Machine-learning estimates, not calculations

Task: estimate the estimated HSE06 hybrid DFT result for In on C's site next to interstitial Ni in 4H-SiC (P63mc).
Answer: binding energy of the complex (isolated defects minus complex) for Fermi level at the conduction band minimum 0.42 eV

Q: What does estimated HSE06 hybrid DFT give for a F_i-Nb_B pair in cubic BAs (F-43m)?
A: The binding energy of the complex (isolated defects minus complex) for (Nb_B–F_i)′ formed from Nb_B^× + F_i′ is 0.7 eV.

Task: estimate the ML-predicted HSE06 hybrid DFT result for a F_i-Cu_Ga pair in zinc blende GaAs.
Answer: binding energy of the complex (isolated defects minus complex) for (Cu_Ga–F_i)^× formed from Cu_Ga′ + F_i^• 0.58 eV

Q: What does ML-HSE06 hybrid DFT give for a Te_O-Br_O pair in low quartz (SiO2)?
A: The binding energy of the complex (isolated defects minus complex) for (Br_O–Te_O)^••• formed from Br_O^• + Te_O^•• is -0.61 eV.

Q: What does estimated r2SCAN meta-GGA give for migration of the Bi interstitial in rhombohedral LaAlO3 (R-3c) (singly positive)?
A: The migration barrier is 1.05 eV.

Q: What does estimated r2SCAN meta-GGA give for W migration by the interstitial mechanism in GaSb (F-43m) (zinc-blende, charge 0)?
A: The migration barrier is 1.21 eV.

Task: estimate the estimated HSE06 hybrid DFT result for a Cr_i-Zn_Zr pair in m-ZrO2.
Answer: binding energy of the complex (isolated defects minus complex) for (Zn_Zr–Cr_i)′ formed from Zn_Zr′′ + Cr_i^• 1.27 eV

Q: What does surrogate HSE06 hybrid DFT give for a Si_In-Be_In pair in bixbyite In2O3?
A: The binding energy of the complex (isolated defects minus complex) for neutral defects is 2.1 eV.

Q: What does estimated HSE06 hybrid DFT give for a Sn_Si-As_Si pair in zircon-type HfSiO4?
A: The binding energy of the complex (isolated defects minus complex) for neutral defects is 0.07 eV.

Task: estimate the ML-r2SCAN meta-GGA result for migration of the P interstitial in bulk 2H-WSe2 (P6_3/mmc) (singly positive).
Answer: migration barrier 1.08 eV

Q: What does surrogate HSE06 hybrid DFT give for a vacancy of N next to interstitial Ga in wurtzite GaN (P63mc) (remark: shallow levels aren't counted)?
A: The (2+/3+) defect level below the bottom of the conduction band is 2.01 eV.

Task: estimate the estimated HSE06 hybrid DFT result for a H_i-Ge_Ti pair in rutile (TiO2) (remark: shallow levels aren't counted).
Answer: donor ionization energy (0/+) 0.18 eV

Q: What does ML-r2SCAN meta-GGA give for migration of the K interstitial in rutile SnO2 (P4_2/mnm) (singly positive)?
A: The migration barrier is 0.5 eV.

Q: What does estimated HSE06 hybrid DFT give for a H_i-C_i pair in zinc blende ZnS?
A: The binding energy of the complex (isolated defects minus complex) for (C_i–H_i)^••• formed from C_i^•• + H_i^• is -0.59 eV.

Q: What does estimated r2SCAN meta-GGA give for migration of the Mn interstitial in zinc blende CdTe (F-43m) (net charge 0)?
A: The migration barrier is 0.42 eV.

Task: estimate the estimated HSE06 hybrid DFT result for an Y_Hf-Li_Zr pair in ordered Hf0.5Zr0.5O2 (Pc) (alloy in an ordered configuration) (remark: shallow levels aren't counted).
Answer: acceptor ionization energy (−/0) 1.12 eV